C5K8RhNO4 in P1, triclinic by ML-r²SCAN+rVV10 (remark: without LO-TO splitting) => ω_max(Γ) 2068 cm^-1
IBrCl in P1, triclinic by ML-HSE06 => estimated band gap Eg 2.4 eV